Machine-learning estimates, not calculations

[ML-r2SCAN+rVV10] Cu(110) (Fm-3m)/MgBe₂N₂(0001) (P-3m1) interface (remark: this method failed a lab check: work of separation): work of separation = 1.47 J/m²
[ML-r2SCAN+rVV10] TiAl₃(001) (I4/mmm)/FePt(101) (P4/mmm) interface: work of separation = 4.12 J/m²
[ML-r2SCAN+rVV10] PtGe(101) (Pnma)/BaCu₂Se₂(100) (Pnma) interface (remark: this method failed a lab check: work of separation): work of separation = 1.61 J/m²
[ML-r2SCAN+rVV10] YZn(110) (Pm-3m)/BaSiF₆(10-10) (R-3m) interface (remark: this method failed a lab check: work of separation): work of separation = 0.53 J/m²
[ML-r2SCAN+rVV10] Mo(110) (Im-3m)/AgAuF₄(101) (I4/mcm) interface (remark: this method failed a lab check: work of separation): work of separation = 2.99 J/m²
[ML-r2SCAN+rVV10] CrI₃(0001) (R-3)/SrF₂(111) (Fm-3m) interface: work of separation = 0.21 J/m²
[ML-r2SCAN+rVV10] BaMoO₄(112) (I4₁/a)/MgTe(11-20) (P6₃mc) interface: work of separation = 0.72 J/m²
[ML-r2SCAN+rVV10] Fe(110) on top of TiO₂(001) (anatase structure) (remark: this method failed a lab check: a work of adhesion's change between two substrates): work of separation = 1.93 J/m²
[ML-r2SCAN+rVV10] TaGe₂(0001) (P6₂22)/GeO₂(10-11) (P3₁21) interface (remark: this method failed a lab check: work of separation): work of separation = 2.09 J/m²
[ML-r2SCAN+rVV10] P63/mmc Be(10-10) on I41/amd ScVO4(101) (remark: this method failed a lab check: work of separation): work of separation = 1.39 J/m²
[ML-r2SCAN+rVV10] AlTaO₄(010) (Pbcn)/SrCu₂O₂(100) (I4₁/amd) interface: work of separation = 1.23 J/m²
[ML-r2SCAN+rVV10] LiPb(01-12) (R-3m)/SrO(100) (Fm-3m) interface (remark: this method failed a lab check: work of separation): work of separation = 0.68 J/m²
[ML-r2SCAN+rVV10] Nb₃Te(110) (Pm-3n)/Ru₂Si(100) (Pnma) interface: work of separation = 5.88 J/m²
[ML-r2SCAN+rVV10] Re(0001) (P6₃/mmc)/Ti₃AlC₂(0001) (P6₃/mmc) interface: work of separation = 5.21 J/m²
[ML-r2SCAN+rVV10] Nb₃B₂(100) (P4/mbm)/Hf(10-10) (P6₃/mmc) interface: work of separation = 4.59 J/m²
[ML-r2SCAN+rVV10] Ti₂N(110) (P4₂/mnm)/Zr₅Te₄(110) (I4/m) interface: work of separation = 2.14 J/m²
[ML-r2SCAN+rVV10] VIr₃(111) (Pm-3m)/IrO₂(101) (P4₂/mnm) interface: work of separation = 3.74 J/m²
[ML-r2SCAN+rVV10] Li₂Te(110) (Fm-3m)/SiC₂N₄(110) (Pn-3m) interface: work of separation = 0.74 J/m²
[ML-r2SCAN+rVV10] TiC(100) (Fm-3m)/Ni₃Se₂(01-12) (R32) interface: work of separation = 0.75 J/m²
[ML-r2SCAN+rVV10] TaNi₃(100) (Pmmn)/MoTe₂(001) (P2₁/m) interface: work of separation = 1.63 J/m²
[ML-r2SCAN+rVV10] Ni₂B(101) (I4/mcm)/GaP(110) (F-43m) interface (remark: this method failed a lab check: work of separation): work of separation = 2.31 J/m²
[ML-r2SCAN+rVV10] Sm(0001) (P6₃/mmc)/La₂BiO₂(103) (I4/mmm) interface: work of separation = 1.8 J/m²
[ML-r2SCAN+rVV10] MgBe₂N₂(0001) (P-3m1)/Na₃P(10-10) (P6₃/mmc) interface: work of separation = 0.25 J/m²
[ML-r2SCAN+rVV10] Co₂AlSi₂(0001) (P-3m1)/KH(100) (Fm-3m) interface (remark: this method failed a lab check: work of separation): work of separation = 0.53 J/m²
[ML-r2SCAN+rVV10] Co(111) (Fm-3m)/Al(110) (Fm-3m) interface: work of separation = 3.26 J/m²
[ML-r2SCAN+rVV10] LaMg(100) (Pm-3m)/CaMg₂Bi₂(0001) (P-3m1) interface (remark: this method failed a lab check: work of separation): work of separation = 1.32 J/m²
[ML-r2SCAN+rVV10] Y₅Si₃(0001) (P6₃/mcm)/MoS₂(0001) (P6₃/mmc) interface (remark: this method failed a lab check: work of separation): work of separation = 1.41 J/m²
[ML-r2SCAN+rVV10] Ru(0001) on ReB2(11−20) (rhenium diboride structure) (remark: this method has passed no lab check, and failed one on pairs that react): work of separation = 5.46 J/m²
[ML-r2SCAN+rVV10] Co₂MnSi(211) (Fm-3m)/YZn(100) (Pm-3m) interface: work of separation = 3.3 J/m²
[ML-r2SCAN+rVV10] Pm-3m Ba3SnO(100) on Fd-3m C(100) (remark: this method failed a lab check: work of separation): work of separation = 2.64 J/m²
[ML-r2SCAN+rVV10] I-42d CuAlS2(110) on Cmc21 K2Se3(100): work of separation = 0.81 J/m²
[ML-r2SCAN+rVV10] Tm(10-11) (P6₃/mmc)/FeCo(110) (Pm-3m) interface: work of separation = 3.6 J/m²